# Neural-network predictions for known or invented materials (not first-principles results)

RuAl(110) on Ru-ended RuSi(111) (caesium chloride structure) by ML-r2SCAN+rVV10 (remark: this method failed a lab check) -> work of separation 3.8 J m-2
CuAu(101) on Ta-ended TaN(0001) (ε-TaN structure) by ML-r2SCAN+rVV10 (remark: this method failed a lab check) -> work of separation 4.5 J m-2